Estimates for ideal, clean interfaces

| crystal | method | remark | interface separation energy [J/m²] |
|---|---|---|---|
| TiSi(001) (Pnma)/SrHg(111) (Pm-3m) interface | ML-r2SCAN+rVV10 | - | 1.61 |
| HfH2(112) (I4/mmm)/LiAlSi(110) (F-43m) interface | ML-r2SCAN+rVV10 | this method failed a lab check: work of separation | 1.65 |
| Pm-3m FeCo(110) on Pbca PdSe2(001) | ML-r2SCAN+rVV10 | this method failed a lab check: work of separation | 1.8 |
| Ta3Al2C(110) (P4_132)/ScNi2(110) (Fd-3m) interface | ML-r2SCAN+rVV10 | - | 4.44 |